## CdCo2O4 (#227)
ML-hybrid DFT (HSE06) results
high-frequency dielectric constant: 5.45

## HfZr2Co3F18 (R-3)
ML-r2SCAN+U and HSE06 results
high-frequency dielectric constant: 2.17

## NbOI3 (C2)
ML-r2SCAN and r2SCAN+rVV10 results
high-frequency dielectric constant: 6.39

## Ba3Zn4Cu2O9 (#2)
ML-hybrid DFT (HSE06) results
high-frequency dielectric constant: 4.03

## BaLaCrZrO6 (#216)
ML-hybrid DFT (HSE06) results
high-frequency dielectric constant: 4.70

## CaSnP2 (I-42d)
ML-r2SCAN and r2SCAN+rVV10 results
high-frequency dielectric constant: 7.97

## SrHoGeF (#156)
ML-DFT (r2SCAN) results
high-frequency dielectric constant ε_∞ (r2SCAN): 11.6

## ZnCd8Hg3S12 (#2)
ML-hybrid DFT (HSE06) results
high-frequency dielectric constant: 5.69

## CaSi2SnO6 (#38)
ML-hybrid DFT (HSE06) results
high-frequency dielectric constant: 3.25

## BaSrNb2I2O12 (P-1)
ML-DFT (r2SCAN) results
high-frequency dielectric constant ε_∞ (r2SCAN): 3.96

## TaGa4P3O16 (C2/m)
ML-DFT (r2SCAN) results
high-frequency dielectric constant ε_∞ (r2SCAN): 3.29

## Na4Zn3S5 (Pnma)
ML-DFT (r2SCAN) results
high-frequency dielectric constant ε_∞ (r2SCAN): 4.38